# A fitted model's guesses for known or invented materials (not first-principles results)

Crystal & Space group & Method & Predicted band gap [eV] \\
\hline
orthorhombic La2In2Ge3Te9 & Cmmm, No. 65 & ML-r2SCAN+rVV10 & 0.04 \\